ML estimates for possibly hypothetical materials (not first-principles results)

[ML-r2SCAN meta-GGA] monoclinic Sr₃(BO₃)₂ in C2/m: shear modulus = 32 GPa
[ML-r2SCAN meta-GGA] cubic ordered Cs₀.₂₅Li₀.₇₅Ge in P-43m: shear modulus = 13 GPa
[ML-r2SCAN meta-GGA] tetragonal Ba₂SmCu₃O₆ in P4/mmm: shear modulus = 49 GPa
[ML-r2SCAN meta-GGA] Ca14Si5Ag2B35Os24 in P1: shear modulus = 90 GPa
[ML-r2SCAN meta-GGA] trigonal BaPd₆Ga₄ in P-3: shear modulus = 32 GPa
[ML-r2SCAN meta-GGA] Sr2Cu6In in R-3m: shear modulus = 24 GPa
[ML-r2SCAN+rVV10] AgBi5Te2 in R3m: shear modulus = 16 GPa
[ML-r2SCAN meta-GGA] triclinic La₇YTh₃InGe₆N in P-1: shear modulus = 35 GPa
[ML-r2SCAN+U] Nd2MnPtO6 in P21/c: shear modulus = 60 GPa
[ML-r2SCAN meta-GGA] monoclinic Sr₆NiIr in C2/m: shear modulus = 11 GPa
[ML-r2SCAN+U] Ga2AlNb2O8 in P21/c: shear modulus = 70 GPa
[ML-r2SCAN+rVV10] (PH4)2PdCl6 in P21/c: shear modulus = 7 GPa
[ML-r2SCAN meta-GGA] orthorhombic TaNiZn in Pnma: shear modulus = 70 GPa
[ML-r2SCAN meta-GGA] Y3Mg3Pd2Ag in P-62m: shear modulus = 20 GPa
[ML-r2SCAN meta-GGA] orthorhombic Ca₂Pd₂In in Immm: shear modulus = 26 GPa
[ML-r2SCAN+rVV10] orthorhombic Hf₅S₈ in Pmma: shear modulus = 48 GPa